A fitted model's guesses for materials that may not exist (not calculations).

ML-r²SCAN gives Ti5Zn in P-62m an imaginary part of the interband dielectric function at 5 eV of 6.08.

ML-r2SCAN with HSE06 band edges gives O on P's site in Ag3Sn2Ge3P6 in I-43m (in the growth that favours it most) (remark: further charges may be stable) an E_f(q = 0, EF = E_VBM) of 2.22 eV.

ML-HSE06 gives Sr2F2IBr in P4mm a predicted min. direct gap (incl. SOC) of 5.39 eV.

ML-r2SCAN shifted to the HSE06 gap predicts that NaHf2(PO4)3 in R-3c has a nc(589 nm) of 1.65.